Estimated by a model fitted to DFT

crystal & theory & remark & work of separation [J/m²] \\
\hline
rutile-structured MgF2 (101) with a Ti (0001) overlayer & ML-r2SCAN+rVV10 & this method failed a lab check: a work of adhesion's change between two substrates & 1.16 \\
hexagonal Tc (0001)/cubic Mg2Sn (110) & ML-r2SCAN+rVV10 & this method failed a lab check: work of separation & 2.45 \\
tetragonal CuAu (110)/CrB-type TaB (010) & ML-r2SCAN+rVV10 & - & 3.92 \\
hexagonal ZrNi3 (10-10)/tetragonal ZnCN2 (100) & ML-r2SCAN+rVV10 & this method failed a lab check: work of separation & 1.72 \\
tetragonal MnPd (001)/tetragonal Y2BiO2 (001) & ML-r2SCAN+rVV10 & - & 2.97 \\
orthorhombic Ag2O3 (010)/c-BN (100) & ML-r2SCAN+rVV10 & - & 5.17 \\
C40 TaGe2 (10-11)/tetragonal FePt (100) & ML-r2SCAN+rVV10 & - & 3.87 \\
orthorhombic Ti3B4 (001)/L10 NbIr (110) & ML-r2SCAN+rVV10 & - & 4.16 \\
tetragonal FePd (101)/L21 Co2FeAl (111) & ML-r2SCAN+rVV10 & - & 3.88 \\
orthorhombic Nb3B4 (101)/fcc Ag (100) & ML-r2SCAN+rVV10 & - & 2.44 \\
hexagonal Sr (10-11)/rhombohedral LiRhO2 (10-14) & ML-r2SCAN+rVV10 & this method failed a lab check: work of separation & 2.3 \\
paraelectric BaAl2O4 (0001)/trigonal CaI2 (0001) & ML-r2SCAN+rVV10 & - & 0.24 \\
α-Pt2Si (112)/hcp Os (10-10) & ML-r2SCAN+rVV10 & - & 4.1 \\
I4/mmm In(101) on R-3m Pt2Te3(0001) & ML-r2SCAN+rVV10 & - & 0.57 \\
cubic GaN (100)/half-Heusler TaRuSb (110) & ML-r2SCAN+rVV10 & - & 3.88 \\
hexagonal Ti (10-10)/cubic VN (100) & ML-r2SCAN+rVV10 & - & 4.57 \\
cubic LaH2 (111)/cubic LaMg2 (111) & ML-r2SCAN+rVV10 & - & 1.23 \\
Pnnm CaCl2(100) on Pnma SrH2(011) & ML-r2SCAN+rVV10 & - & 0.78 \\
orthorhombic SiSe2 (010)/hexagonal LaSeF (10-10) & ML-r2SCAN+rVV10 & - & 0.31 \\
2H-AgAlO2 (10-10)/tetragonal ZnGeAs2 (101) & ML-r2SCAN+rVV10 & - & 0.63 \\
Im-3m W(110) on Imma BaPbO3(121) & ML-r2SCAN+rVV10 & this method failed a lab check: work of separation & 4.12 \\
orthorhombic YSi (001)/oP10-CrB4 (100) & ML-r2SCAN+rVV10 & - & 3.94 \\
B2 YAg (100)/tetragonal Ba2OTe (001) & ML-r2SCAN+rVV10 & this method failed a lab check: work of separation & 0.64 \\
P-4m2 AlInP2(100) [zincblende (110)] on Fm-3m Rb2TeCl6(110) & ML-r2SCAN+rVV10 & - & 0.82 \\